# ML estimates for possibly hypothetical materials

ML-DFT-r2SCAN gives amorphous Si66La28Al6 oxide (remark: a learned potential made the glass) a predicted gap with tail states of 4.5 eV.
ML-DFT-HSE06 gives amorphous Si17As10Te73 (remark: a learned potential made the glass) a predicted energy gap excluding band tails of 1.5 eV.
ML-DFT-r2SCAN predicts that amorphous Y50Si28La22 oxide (remark: a learned potential made the glass) has a predicted gap with tail states of 4.4 eV.
ML-DFT-r2SCAN gives a-La0.47Si0.35Al0.18O0.855N0.547 (remark: a learned potential made the glass) a predicted gap with tail states of 2.9 eV.